# ML estimates for possibly hypothetical materials

ML-r2SCAN+rVV10 with HSE06 band edges predicts that the orthorhombic BaSiN2(010)/cubic CdTe(110) heterointerface has a conduction band offset Ec(BaSiN2) − Ec(CdTe) of 3.9 eV.

ML-r2SCAN+rVV10 with HSE06 band edges gives the cubic Si(100)/triclinic HfZrO4(001) [baddeleyite (001)] heterointerface a conduction band offset Ec(Si) − Ec(HfZrO4) of -0.4 eV.

ML-r2SCAN+rVV10 with HSE06 band edges predicts that P63mc PbI2(0001) [4H polytype] on Fm-3m Na2Te(111) has a conduction band offset Ec(PbI2) − Ec(Na2Te) of -2.5 eV.

ML-r2SCAN+rVV10 with HSE06 band edges predicts that Pnma SrHfO3(010) on I4/mmm Bi2O2Se(101) has a conduction band offset Ec(SrHfO3) − Ec(Bi2O2Se) of 3.1 eV.